Estimated by a model fitted to DFT

Compound, Functional, Remark, Work of separation [J/m²]
P63/mmc Ti2AlC(0001) on R-3m RbHoS2(0001), ML-estimated r2SCAN+rVV10, this method failed a lab check: work of separation, 0.33
Mo (110) deposited on CoAl₂O₄ (100), ML-estimated r2SCAN+rVV10, this method failed a lab check: work of separation, 2.51
Co₂MnSi (110) deposited on Cu₃Sn (100), ML-estimated r2SCAN+rVV10, -, 2.94
OsO₂ (110)–Mg (0001) interface, ML-estimated r2SCAN+rVV10, "this method has passed no lab check, and failed one on pairs that react", 2.77
Ac (100) deposited on RbF (100), ML-estimated r2SCAN+rVV10, this method failed a lab check: work of separation, 0.54
Ga₂Te₅ (121) deposited on SiSe₂ (010), ML-estimated r2SCAN+rVV10, -, 0.19
Fm-3m Co2FeAl(100) on R-3m Ca2AsI(10-14), ML-estimated r2SCAN+rVV10, this method failed a lab check: work of separation, 1.63
Nb₃Al₂C (100) deposited on Ti₅Se₄ (100), ML-estimated r2SCAN+rVV10, -, 1.65
rhombohedral CuAlO₂ (011̄2) deposited on HgCdTe₂ (001) [zincblende (100)], ML-estimated r2SCAN+rVV10, -, 0.37
Fm-3m YH2(111) on F-43m GaSb(110), ML-estimated r2SCAN+rVV10, this method failed a lab check: work of separation, 1.09
Cmce Bi2TeO6(010) on R-3m RbLaO2(10-14), ML-estimated r2SCAN+rVV10, -, 1.25
Zn (0001) deposited on VRh₃ (111), ML-estimated r2SCAN+rVV10, -, 3.82